According to ML-r2SCAN with HSE06 band edges, Au on Ca's site in Ca2Ge (space group Pnma) (remark: further charges may be stable) has a (0/1+) level relative to the valence band maximum of 0.0 eV. At the ML-r2SCAN+rVV10 level, Bi4La3Li3 (space group No. 220) (remark: without LO-TO splitting) shows a highest optical phonon frequency at Γ of 319 cm^-1. According to ML-DFT (r2SCAN), a neutral V_Ag center in AgAsPd2 (space group No. 63) (silver-rich environment) has an E_f of 0.6 eV. According to ML-DFT (r2SCAN), the (100) facet of ordered Sr0.5Ca0.5N (space group No. 12) has an ionization potential (IP) of 2.4 eV. According to ML-r2SCAN with HSE06 band edges, ScB2/diamond(100) (remark: this method failed a lab check) has an n-SBH of 4.1 eV. According to ML-DFT (r2SCAN), F12Rb6W (space group No. 2) has a predicted bandgap of 3.1 eV. At the ML-hybrid DFT (HSE06) level, Al2BeO10Ti3 (space group No. 38) shows a predicted bandgap of 4.3 eV. According to ML-r2SCAN+rVV10, P42/mnm CrO2(101) on P4/nmm ThOTe(001) (remark: this method failed a lab check) has a separation work of 0.6 J/m^2.